ML estimates for materials that may not exist (not simulated directly)

[ML-r2SCAN with HSE06 band edges] SrCaSi2P4 [I-4], strontium-site vacancy, under the most favorable growth conditions for the defect (remark: further charges may be stable): defect formation energy E^f for a mid-gap Fermi level = 1.1 eV
[an ML model of the study of a defect (r2SCAN, against HSE06's band edges)] BaTm2O4 [Cmcm], bromine substituting for oxygen (remark: further charges may be stable): defect formation energy E_f (E_F at midgap, most favorable chemical potentials) = 0.9 eV